Estimated by a model fitted to DFT

crystal, symmetry, case, functional, result
β-silicon nitride, -, Br-Mg pair (Br(N)–Mg(Si)), surrogate HSE06, binding energy (positive if they attract) (Br_N(+2) + Mg_Si(-1) → Br_N–Mg_Si(+1)) 2.29 eV
zircon-type ZrSiO4, -, C-Ti pair (C(Zr)–Ti(Zr)), estimated HSE06, binding energy (positive if they attract) (C_Zr(+2) + Ti_Zr(0) → C_Zr–Ti_Zr(+2)) 0.3 eV
tetragonal hafnium silicate, "I41/amd, no. 141", oxygen–silicon divacancy (V(O)–V(Si)), ML-estimated HSE06, binding energy (positive if they attract) (v_O(+2) + v_Si(-1) → v_O–v_Si(+1)) 3.91 eV
zinc-blende GaP, F-43m, Be on Ga's site next to S on P's site, ML-estimated HSE06, binding energy (positive if they attract) (Fermi level at the conduction band's bottom) 0.63 eV